Q: What does ML-r²SCAN with HSE06 band edges give for O vacancy in SO3 (Pbcn) (in the growth that favours it most) (remark: further charges may be stable)?
A: The formation energy ΔEf with the Fermi level at the center of the bandgap is 0.62 eV.

Task: estimate the ML-r²SCAN with hybrid band edges result for amorphous Sn0.8B0.2O1.38N0.35 on monolayer WS2 (remark: a learned potential made the glass; this method failed a lab check).
Answer: electron injection barrier -0.32 eV

Q: What does ML-r²SCAN give for the (11-20) surface of TiTa4S10 (R3m)?
A: The vacuum work function is 5.40 eV.

Task: estimate the ML-r²SCAN+rVV10 result for amorphous Si72Sr28 oxynitride with 66% N (remark: a learned potential made the glass).
Answer: elastic modulus 121 GPa

Task: estimate the ML model of a dielectric-dependent hybrid + SOC result for Ba0.5Ca0.5Zr0.25Sn0.75O3/SrHfO3 on PbHfO3(001) (remark: this method failed a lab check).
Answer: valence-band edge of Ba0.5Ca0.5Zr0.25Sn0.75O3 above that of SrHfO3 -0.13 eV

Task: estimate the ML-HSE06 result for Sc2SiRh2 (Immm, No. 71).
Answer: predicted band-gap energy 0.00 eV

Task: estimate the ML-r²SCAN+rVV10 with HSE06 band edges result for the 1L WSi2N4/TiN(100) interface (remark: this method failed a lab check).
Answer: n-type Schottky barrier height 0.08 eV

Task: estimate the ML-r²SCAN result for the V_S^{×} defect in PaTe2P3S2O12 (P-1, No. 2) (under sulfur-rich conditions).
Answer: ΔEf 1.28 eV

Q: What does ML-r²SCAN give for a (331) slab of Ta2Ir6C (Fm-3m, No. 225)?
A: The vacuum work function is 4.91 eV.

Q: What does ML-r²SCAN+rVV10 give for a (212) slab of La2N3H3 (P-1, No. 2)?
A: The valence band maximum below the vacuum level is 3.72 eV.

Task: estimate the ML-r²SCAN+D3 result for As47Ge20S16Sb12Se5 glass (remark: a learned potential made the glass).
Answer: predicted E_gap (excl. tail states) 1.27 eV

Q: What does ML-HSE06 give for KSb3F10 (P6_3, No. 173)?
A: The predicted band-gap energy is 6.25 eV.

Task: estimate the ML-r²SCAN+rVV10 with HSE06 band edges result for the Li_Mg defect in Mg3ZnSe4 (P-43m, No. 215) (remark: further charges may be stable).
Answer: (0/−) thermodynamic transition level above the valence band edge 0.95 eV

Q: What does ML-r²SCAN give for Ca11Si9As16 (P1, No. 1)?
A: The hole effective mass is 1.73 m₀.

Q: What does ML-r²SCAN give for a (110) slab of K4CdZnGe2 (C2/m, No. 12) (from the bulk band edges)?
A: The valence band maximum below the vacuum level is 2.18 eV.

Task: estimate the ML-r²SCAN result for a (100) slab of SnNbMoO6 (P4_2nm, No. 102).
Answer: r2SCAN-calculated hydrogen adsorption energy ΔE_H -0.45 eV